# Surrogate-model predictions for materials that may not exist (not calculations)

ML-PBEsol predicts that hexagonal NbAlC₂ (P6₃/mmc, No. 194) has an estimated E_g of 0.00 eV.